{"compound": "Al(OH)2Cl·2H2O", "space_group": "C2/c, monoclinic", "method": "ML-r2SCAN+rVV10", "remark": "without LO-TO splitting", "maximum zone-center phonon frequency (no LO-TO splitting) [cm-1]": 3744}
{"compound": "Cu6GaGe(111) slab", "space_group": "Pmm2, orthorhombic", "method": "ML-r2SCAN meta-GGA", "specific surface energy [J/m2]": 1.26}
{"compound": "As3PaSr2", "space_group": "C2/m, monoclinic", "method": "ML-r2SCAN meta-GGA", "remark": "without LO-TO splitting", "maximum zone-center phonon frequency (no LO-TO splitting) [cm-1]": 195}
{"compound": "F6FeLiNi", "space_group": "P321, trigonal", "system": "Li_i diffusion, ion charge: 1, path: the easiest", "method": "ML-r2SCAN+U on a learned potential's paths", "diffusion energy barrier [eV]": 0.34}
{"compound": "Ba2Cu4InGe3", "space_group": "P-4m2", "system": "(112) surface", "method": "ML-r2SCAN meta-GGA", "specific surface energy [J/m2]": 0.72}
{"compound": "AgCs2F6", "space_group": "I4/mmm, tetragonal", "system": "T = 300 K", "method": "ML-r2SCAN meta-GGA", "kL (no isotope scattering) [W m⁻¹ K⁻¹]": 0.81}
{"compound": "Gd3N11Si6(110) slab", "space_group": "P4bm, tetragonal", "method": "ML-r2SCAN+rVV10", "specific surface energy [J/m2]": 2.27}
{"compound": "Ca7Cd4RaS16Sr4", "space_group": "P21/c, monoclinic", "system": "T = 300 K", "method": "ML-r2SCAN meta-GGA", "kL (no isotope scattering) [W m⁻¹ K⁻¹]": 1.89}
{"compound": "MgCd2ZnTe4", "space_group": "I-4", "system": "B on Zn's site", "method": "ML-HSE06 hybrid DFT", "remark": "further charges may be stable", "transition level ε(+/0) measured from the VBM [eV]": 1.58}
{"compound": "Cs2O12PaU3", "space_group": "P4mm, tetragonal", "method": "ML-r2SCAN meta-GGA", "elastic shear modulus [GPa]": 49}
{"compound": "amorphous Si19.7Al19.7O44.3N16.4", "method": "ML-r2SCAN with HSE06's shift", "remark": "a learned potential made the glass; this method failed a lab check", "estimated optical band gap Eg from the Tauc plot [eV]": 5.47}
{"compound": "As (arsenic)", "space_group": "R-3m, rhombohedral", "system": "Bi in dilute solid solution", "method": "ML-r2SCAN+rVV10", "solution energy referenced to the solute's elemental chemical potential [eV]": 0.65}
{"compound": "HgMo4S8", "space_group": "Cmc21, orthorhombic", "method": "ML-HSE06 hybrid DFT", "estimated bandgap energy [eV]": 1.35}
{"compound": "R-3m SrNiF6(11-20) on Fm-3m SrSe(100)", "method": "ML-r2SCAN+rVV10 with HSE06 band edges", "valence-band offset (SrNiF6 minus SrSe) [eV]": -3.13}
{"compound": "TiPSb", "space_group": "Immm", "method": "ML-r2SCAN+rVV10", "elastic shear modulus [GPa]": 70}
{"compound": "ZrAl3 contact on GaSb(100)", "method": "ML-r2SCAN with HSE06 band edges", "remark": "this method failed a lab check", "barrier height ΦBn [eV]": 0.33}